Values estimated by a neural network for real and hypothetical materials (not simulated directly):

We ran ML-r2SCAN+rVV10 on the Rh(111)/Ta2C(01−11) interface (remark: this method failed a lab check) and found that its separation work is 4.93 J/m2.
When the Be(0001)/TaSi2(10−11) interface is calculated with ML-r2SCAN+rVV10 (remark: this method failed a lab check), the separation work is 2.79 J/m2.
We ran ML-r2SCAN+rVV10 on the TiN(001)/RuO2(101) interface (remark: this method failed a lab check) and found that its separation work is 2.64 J/m2.
We ran ML-r2SCAN+rVV10 on the Ti(0001)/Ta-terminated Ta2N(0001) interface (remark: this method failed a lab check) and found that its separation work is 5.23 J/m2.
When the Cu(001)/CaO(001) interface is calculated with ML-r2SCAN+rVV10 (remark: this method failed a lab check), the separation work is 0.88 J/m2.
We ran ML-r2SCAN+rVV10 on the Zr(0001)/V-terminated SrVO3(001) interface (remark: this method failed a lab check) and found that its separation work is 4.20 J/m2.
We ran ML-r2SCAN+rVV10 on the V(110)/corundum-structured In2O3(01−12) interface (remark: this method failed a lab check) and found that its separation work is 3.98 J/m2.
When the TiAl(101)/TaC(001) interface is calculated with ML-r2SCAN+rVV10 (remark: this method failed a lab check), the separation work is 2.80 J/m2.
When the Al3Sc(111)/LaPO4(010) interface is calculated with ML-r2SCAN+rVV10 (remark: this method failed a lab check), the separation work is 0.62 J/m2.
When the CuAu(101)/ZrC(110) interface is calculated with ML-r2SCAN+rVV10 (remark: this method failed a lab check), the separation work is 3.08 J/m2.
When the Cr(110)/Mo-terminated Mo2B(001) interface is calculated with ML-r2SCAN+rVV10 (remark: this method failed a lab check), the separation work is 4.88 J/m2.
We ran ML-r2SCAN+rVV10 on the Ag(111)/RuO2(100) interface (remark: this method failed a lab check) and found that its separation work is 1.25 J/m2.
When the Ni(111)/Al-terminated AlB2(0001) interface is calculated with ML-r2SCAN+rVV10 (remark: this method failed a lab check), the separation work is 4.10 J/m2.
When the Ga(010)/Al-terminated Ti2AlN(0001) interface is calculated with ML-r2SCAN+rVV10 (remark: this method failed a lab check), the separation work is 2.10 J/m2.
When the TiN(001)/polar orthorhombic hafnia-structured HfO2(210) interface is calculated with ML-r2SCAN+rVV10 (remark: this method failed a lab check), the separation work is 1.27 J/m2.
When Ag(001) on TaSi2(0001) (C40 structure) is calculated with ML-r2SCAN+rVV10 (remark: this method failed a lab check), the separation work is 2.32 J/m2.
When the RuAl(110)/CoSi(001) interface is calculated with ML-r2SCAN+rVV10 (remark: this method failed a lab check), the separation work is 3.94 J/m2.
When the CuPd(110)/tungsten carbide-structured TaN(10−10) interface is calculated with ML-r2SCAN+rVV10 (remark: this method failed a lab check), the separation work is 2.29 J/m2.
We ran ML-r2SCAN+rVV10 on TiN(001) on GaN(11−20) (wurtzite structure) (remark: this method failed a lab check) and found that its separation work is 1.28 J/m2.
When Rh(111) on B-ended ZrB2(0001) (aluminium diboride structure) is calculated with ML-r2SCAN+rVV10 (remark: this method failed a lab check), the separation work is 5.37 J/m2.
We ran ML-r2SCAN+rVV10 on Cr(110) on Li-ended LiAlO2(101) (γ-LiAlO2 structure) (remark: this method failed a lab check) and found that its separation work is 1.02 J/m2.
When the Os(0001)/Ti-terminated PbTiO3(100) interface is calculated with ML-r2SCAN+rVV10 (remark: this method failed a lab check), the separation work is 1.89 J/m2.
We ran ML-r2SCAN+rVV10 on the Sn(100)/CdF2(110) interface (remark: this method failed a lab check) and found that its separation work is 0.71 J/m2.
When the Ag(001)/Si-terminated La2SiO5(010) interface is calculated with ML-r2SCAN+rVV10 (remark: this method failed a lab check), the separation work is 0.67 J/m2.
We ran ML-r2SCAN+rVV10 on the Pb(001)/Hf-terminated SrHfO3(010) interface (remark: this method failed a lab check) and found that its separation work is 0.55 J/m2.
We ran ML-r2SCAN+rVV10 on the Cr(110)/rutile-structured GeO2(100) interface (remark: this method failed a lab check) and found that its separation work is 2.85 J/m2.
We ran ML-r2SCAN+rVV10 on the Cu3Au(111)/LiF(001) interface (remark: this method failed a lab check) and found that its separation work is 0.37 J/m2.
When the Os(0001)/SrMoO4(112) interface is calculated with ML-r2SCAN+rVV10 (remark: this method failed a lab check), the separation work is 0.94 J/m2.
We ran ML-r2SCAN+rVV10 on the W(110)/InTaO4(010) interface (remark: this method failed a lab check) and found that its separation work is 2.19 J/m2.
We ran ML-r2SCAN+rVV10 on the In(101)/Pt2Si(101) interface (remark: this method failed a lab check) and found that its separation work is 2.09 J/m2.
We ran ML-r2SCAN+rVV10 on the Ag(111)/LiF(001) interface (remark: this method failed a lab check) and found that its separation work is 0.36 J/m2.
When the Rh(111)/Ti-terminated Ti2AlN(0001) interface is calculated with ML-r2SCAN+rVV10 (remark: this method failed a lab check), the separation work is 6.41 J/m2.